To the reader: each result here is what a machine-learned model estimates the named functional would give, not a calculation or measurement. Some random noise has been added.

The value we adopt for the surrogate HSE06 defect-defect binding energy of the nearest-neighbour pair of one Zr atom in an interstitial position and interstitial W in silicon (remark: all defects neutral) is 1.48 eV.
For the relaxed adhesion energy (work per area to split the interface, minimized over which surface keeps the impurity) of the Re(0001)/wurtzite-type ZnO(10-10) junction incorporating 6.0e14 Cl atoms per square centimetre (remark: this method failed a lab check: a work of adhesion's change between two substrates), surrogate r2SCAN+rVV10 yields 0.5 J/m².
Q: What is the surrogate HSE06 neutral-pair binding energy (positive when the pair is more stable than its separate neutral parts) for a single Ag interstitial as a nearest neighbour of one Ga atom in place of a host Ge atom in SiGe, ordered as zinc blende (the real alloy is random)? A: about 1.3 eV.
We report the surrogate r2SCAN separation energy per unit area (after relaxation, impurity kept on the side that minimizes the energy) for the Ta(110)/Sc2O3(110) (bixbyite structure) interface with B at 4.4 atoms per nm² (remark: not checked against measurements) as about 1.47 J/m2.
The surrogate r2SCAN value of the segregation energy (dopant energy at the best interface site minus that inside the semiconductor) for a single Ru interstitial at the junction of Er5Si3 (Mn5Si3 type) and Si(001) (remark: an idealized interface) is -2.3 eV.
For the SGe2V cluster in Si, surrogate HSE06 gives the total complex binding energy (summed formation energies of the neutral constituents minus that of the neutral cluster) as 3.63 eV.
The surrogate HSE06 prediction for the binding energy of the W interstitial in the first coordination shell of Fe at a site normally held by Ge in SiGe (remark: all defects neutral) is about 2.03 eV.
Going by surrogate r2SCAN, the relaxed work of separation (impurity left on the energetically preferred surface) for Au(111) on W2C(111) (ζ-Fe2N structure) with 1.0e15 atoms/cm² of F where the two meet (remark: not checked against measurements) should be 0.3 J/m².
For Zr substituting for Si immediately neighbouring Sc on the Si sublattice in Si, the binding energy (energy released when two neutral defects form a neutral pair) at the surrogate HSE06 level of theory is 2.5 eV.
The table lists the surrogate r2SCAN relaxed separation work for the Cu(111)/paratellurite-type TeO2(101) boundary decorated with F at 8.1 atoms per nm² (remark: not checked against measurements) as about 0.08 J/m².
In this work, the film-substrate work of separation (including relaxation, with the impurity remaining on the surface where it is more stable) for an overlayer of Co(0001) on tetragonal zirconia-type ZrO2(001) with 1.2e15 O atoms per square centimetre at the buried interface (remark: not checked against measurements) at the surrogate r2SCAN level is about 0.0 J/m2.
The surrogate HSE06 value of the neutral binding energy (referenced to the two isolated neutral defects, positive if pairing is favoured) for a defect pair in HfO2 (P21/c) with an interstitial S atom next to the Re-on-Hf substitution is about 2.1 eV.
We report the surrogate HSE06 pair dissociation energy (energy needed to split the neutral pair into isolated neutral defects) for the nearest-neighbour configuration of As at a site normally held by P and one Nb atom in place of a host Ga atom in zinc-blende GaP as 0.5 eV.
Modelling the Cu_i defect and Pd on the Ge sublattice in adjacent positions in the Ge lattice with surrogate HSE06, one finds that the defect-pair binding energy (all species neutral, positive for attraction) is 1.5 eV.
